# ML estimates

compound  symmetry  method  valence-band spin splitting Δ_v [meV]
BiRbCl₄  C2/c, no. 15  ML-r²SCAN + SOC  0.00